Formula & Space group & Method & Result \\
\hline
MgZn2 & P63/mmc & ML-DFT-PBEsol & Young's modulus 107 GPa \\
tetragonal Ag$_{2}$BaF$_{4}$ & I4$_{1}$/amd & ML-DFT-HSE06 & estimated least direct gap with spin-orbit coupling 3.55 eV \\